Estimated by a model fitted to DFT

According to ML-r2SCAN+rVV10, Ce(001) on WSi2(101) (molybdenum disilicide structure) (remark: this method has passed no lab check, and failed one on pairs that react) has a work of separation of 3.32 J/m².
According to ML-r2SCAN+rVV10, RuAl(110) (Pm-3m) with a WB2(0001) (P63/mmc) overlayer has a work of separation of 5.49 J/m².
According to ML-r2SCAN+rVV10, InGaN2(110) (Pmc21) [wurtzite (10-10)] with a La(0001) (P63/mmc) overlayer (remark: this method failed a lab check: work of separation) has a work of separation of 2.76 J/m².
According to ML-r2SCAN+rVV10, BN(0001) (P63/mmc) with a TiRe(111) (Pm-3m) overlayer (remark: this method failed a lab check: work of separation) has a work of separation of 0.9 J/m².
According to ML-r2SCAN+rVV10, BiFeO3(11-20) (R3c) with a BaSiN2(010) (Cmce) overlayer has a work of separation of 0.75 J/m².
At the ML-r2SCAN+rVV10 level, Tl(0001)/TiSi-terminated Ti5Si3(10−11) (Mn5Si3 structure) (remark: this method has passed no lab check, and failed one on pairs that react) shows a work of separation of 1.55 J/m².
According to ML-r2SCAN+rVV10, AgMg(110)/ZnO(11−20) (wurtzite structure) (remark: this method failed a lab check: a work of adhesion's change between two substrates) has a work of separation of 1.69 J/m².
According to ML-r2SCAN+rVV10, ZrGe(110) (Pnma) with a Co2FeSi(110) (Fm-3m) overlayer has a work of separation of 2.87 J/m².
According to ML-r2SCAN+rVV10, ThN(111) (Fm-3m) with a ScNi2(111) (Fd-3m) overlayer has a work of separation of 3.83 J/m².
At the ML-r2SCAN+rVV10 level, Ni3P(110) (I-4) with a MoSi2(110) (I4/mmm) overlayer shows a work of separation of 3.14 J/m².
According to ML-r2SCAN+rVV10, Cc Ga2Se3(010) on Fm-3m Na2O(110) has a work of separation of 1.5 J/m².
According to ML-r2SCAN+rVV10, Pm-3m TmMg(100) on P-3m1 Sm2O2S(01-11) (remark: this method failed a lab check: work of separation) has a work of separation of 2.18 J/m².
At the ML-r2SCAN+rVV10 level, RbI(100) (Fm-3m) with a HfB12(100) (Fm-3m) overlayer (remark: this method failed a lab check: work of separation) shows a work of separation of 0.65 J/m².
According to ML-r2SCAN+rVV10, Sr2NI(11-20) (R-3m) with a Th(110) (Fm-3m) overlayer (remark: this method failed a lab check: work of separation) has a work of separation of 1.23 J/m².
According to ML-r2SCAN+rVV10, Cr5B3(112) (I4/mcm) with a NiAl(110) (Pm-3m) overlayer has a work of separation of 4.25 J/m².
At the ML-r2SCAN+rVV10 level, LaTaO4(100) (P21/c) with a GdGaO3(001) (Pnma) overlayer shows a work of separation of 1.83 J/m².
According to ML-r2SCAN+rVV10, CaF2(111) (Fm-3m) with a SbI3(0001) (R-3) overlayer has a work of separation of 0.2 J/m².
According to ML-r2SCAN+rVV10, CuGaTe2(110) (I-42d) with an Al(110) (Fm-3m) overlayer (remark: this method failed a lab check: work of separation) has a work of separation of 0.81 J/m².
At the ML-r2SCAN+rVV10 level, V3B2(100) (P4/mbm) with a SrHg(100) (Pm-3m) overlayer shows a work of separation of 2.27 J/m².
At the ML-r2SCAN+rVV10 level, TaBO4(110) (I41/amd) with a Ta2N(0001) (P-31m) overlayer (remark: this method failed a lab check: work of separation) shows a work of separation of 3.17 J/m².
According to ML-r2SCAN+rVV10, P-3m1 TiSe2(0001) on I4/mmm Na2HgO2(110) (remark: this method failed a lab check: work of separation) has a work of separation of 0.3 J/m².
At the ML-r2SCAN+rVV10 level, RbLaO2(10-14) (R-3m) with a Zr5Te4(100) (I4/m) overlayer (remark: this method failed a lab check: work of separation) shows a work of separation of 0.3 J/m².
At the ML-r2SCAN+rVV10 level, I4/mcm Pt3Ge(101) on P42/mnm MoO2(100) shows a work of separation of 1.36 J/m².
At the ML-r2SCAN+rVV10 level, Zr5Al3C(10-10) (P63/mcm) with a Pt2Si3(0001) (P63/mmc) overlayer shows a work of separation of 3.35 J/m².
According to ML-r2SCAN+rVV10, I4/mmm Mn2Au(110) on I-42d MgGeP2(001) (remark: this method failed a lab check: work of separation) has a work of separation of 1.88 J/m².
According to ML-r2SCAN+rVV10, ScPdSb(100) (F-43m) with a NiSb(10-10) (P63/mmc) overlayer (remark: this method failed a lab check: work of separation) has a work of separation of 1.36 J/m².
At the ML-r2SCAN+rVV10 level, Mo5Ge3(101) (I4/mcm) with a Pt(111) (Fm-3m) overlayer shows a work of separation of 4.39 J/m².
At the ML-r2SCAN+rVV10 level, Ti6O(10-10) (P-31c) with a HoHg(110) (Pm-3m) overlayer shows a work of separation of 2.89 J/m².
At the ML-r2SCAN+rVV10 level, Ag2BaSnSe4(010) (I222) with a PdSi(101) (Pnma) overlayer (remark: this method failed a lab check: work of separation) shows a work of separation of 1.09 J/m².
At the ML-r2SCAN+rVV10 level, MgBe2N2(0001) (P-3m1) with a SrCaGe(100) (Pnma) overlayer shows a work of separation of 0.44 J/m².
At the ML-r2SCAN+rVV10 level, Pm-3m ThTe(110) on I4/mmm Pt2Si(100) shows a work of separation of 2.45 J/m².
At the ML-r2SCAN+rVV10 level, P4/mmm PdHg(101) on Im-3m Mo(110) shows a work of separation of 3.43 J/m².